# Predictions of a model fitted to DFT for possibly hypothetical materials

1. ThCu4Co in No. 51: ML-r2SCAN transverse sound speed 2.1 km/s
2. LiLaTiO4 in P4/nmm, at 300 K: ML-r2SCAN median free path (heat carriers) 15 nm
3. ordered Na2S0.75Se0.25 in No. 1: ML-r²SCAN+SOC valence spin splitting 0.0 meV
4. TiCoAl5 in P4/mmm: ML-r2SCAN size of the spin polarisation at Fermi level 2 %
5. Na2P2O6 in No. 11: ML-r²SCAN+SOC conduction spin splitting 0 meV
6. Mg2Sc4Ni3 in No. 63: ML-r2SCAN Young's modulus 70 GPa
7. TlP4O6Br in No. 191: ML-r²SCAN+SOC valence spin splitting 0.0 meV
8. PdAu2Mn2Sb2 in No. 12: ML-r²SCAN+rVV10 formation energy with spin-orbit coupling -0.2 eV/atom
9. K0.53Si0.25Na0.17Ge0.05Ox glass: ML-r²SCAN+rVV10 (remark: a learned potential made the glass) mean bond length 2.47 Å
10. CsTlFeF6 in No. 149: ML-r²SCAN shifted to the HSE06 gap Abbe number 20
11. Ca3B2Zn in No. 167: ML-r2SCAN lowest plasmon 10 eV
12. V3GaSb2Pd15 in No. 63: ML-r2SCAN Debye temperature 313 K